Estimates from a network trained on simulations for materials that may not exist

When CuPt2GeO7 (P-1) is calculated with ML-HSE06, the predicted band gap is 2.61 eV.
When the neutral sulfur vacancy (V_{S}) in Mn4SnS8 (R-3m) (S-rich conditions) is calculated with ML-r2SCAN+rVV10, the formation energy is 1.30 eV.
We ran ML-r²SCAN on Rb4Na2Sb2SeO10 (C2) and found that its predicted band gap is 3.18 eV.
When CoNi12Ge3 (P4/mmm) is calculated with ML-LDA, the formation energy is -0.23 eV per atom.
When Ni14GaSb (P4/mmm) is calculated with ML-r²SCAN, the formation energy is -0.04 eV per atom.
When Ca3Al3TlBi6 (P1) is calculated with ML-r2SCAN+rVV10, the plasma frequency is 1.70 eV.
When LuIr2In (P4/mmm) is calculated with ML-r²SCAN, the phonon-limited resistivity at 300 K is 10.0 μΩ cm.
We ran ML-r2SCAN+rVV10 on Au2(O2)F6 (C2) and found that its predicted band gap is 0.88 eV.
We ran ML-r2SCAN+rVV10 on P4/mmm MnPt(101) on Pbcn MgTe2O5(110), fit 2 (remark: this method failed a lab check) and found that its work of separation is 1.30 J/m².
When NaMnRhO4 (P4122) is calculated with ML-r2SCAN+U, the bulk modulus is 127 GPa.
We ran ML-r²SCAN on a (10-10)-oriented Os5Y surface (P-62m) and found that its surface energy is 2.29 J/m².
We ran ML-r2SCAN+rVV10 on cubic GeTe (100)/ferroelectric orthorhombic ZrO2 (110) (remark: this method failed a lab check) and found that its work of separation is 0.88 J/m².
We ran ML-r²SCAN on Hf2Zr2MnPtS4 (P-3) and found that its bulk modulus is 111 GPa.
We ran ML-r2SCAN+rVV10 on amorphous Al52Ti42Ta6 oxide (remark: a learned potential made the glass) and found that its density is 3.94 g/cm³.
When C12H8ClSe3PbCr (P-1) is calculated with ML-r2SCAN+rVV10, the hole mass is 7.4 m_e.
When Ca2Pt4Ga3 (Cmce) is calculated with ML-r²SCAN, the predicted band gap is 0.00 eV.
When Ti3Te2 (P-3m1) is calculated with ML-r²SCAN, the shear modulus is 23.2 GPa.
When P4/mmm TiAl(101) on Fm-3m Mg2Sn(111) is calculated with ML-r2SCAN+rVV10 with HSE06 band edges (remark: this method failed a lab check), the electron barrier is -0.03 eV.
When MgCu2 on ZnO (0001) is calculated with ML-r2SCAN with HSE06 band edges (remark: this method failed a lab check), the electron barrier is -0.44 eV.
We ran ML-r²SCAN on Rb4ZnO3 (Cc) and found that its static dielectric constant is 9.7.
When Tl2NaRhBr4 (Pnn2) is calculated with ML-r2SCAN+rVV10, the electron effective mass is 0.92 electron masses.
When the 1L-WSi2N4/Pb (100) interface is calculated with ML-r2SCAN+rVV10 with HSE06 band edges (remark: this method failed a lab check), the electron barrier is 0.78 eV.
We ran ML-r2SCAN+rVV10 on Cu6PdSeS5 (P-3m1) and found that its formation energy is -0.21 eV per atom.
We ran ML-r²SCAN on an isolated La impurity in rhenium (P63/mmc) and found that its heat of solution from its element is 4.64 eV.
When P63mc MoN(10-11) on P6/mmm NdGa2(0001) is calculated with ML-r2SCAN+rVV10 (remark: this method failed a lab check), the work of separation is 3.15 J/m².
We ran ML-r²SCAN on NbNi4Rh (F-43m) and found that its bulk modulus is 245 GPa.
We ran ML-r²SCAN on the aluminum–gallium anti-site defect pair in GaAlP2 (R3m) (charge: 0) and found that its energy to exchange two nearby atoms is -0.04 eV.
When C4H6N11RbO2 (C2/c) is calculated with ML-HSE06, the predicted band gap is 4.64 eV.
When LaGaO3/BaSnO3 (substrate: LSAT(001)) is calculated with an ML model of a dielectric-dependent hybrid + spin-orbit coupling (remark: this method failed a lab check), the electron barrier from the first layer into the second is -2.60 eV.
When the (100) surface of K2AuGe (Cmcm) is calculated with ML-r²SCAN, the adsorption energy of O by r2SCAN is -0.29 eV.
We ran ML-r²SCAN on a (1 0 0)-oriented Cr3CoIr2 surface (P1) and found that its work function is 4.44 eV.
When glassy Si5B42O45H8 (2.004 g/cm3) is calculated with ML-r2SCAN+rVV10 (remark: a learned potential made the glass), the formation energy is -1.64 eV/atom.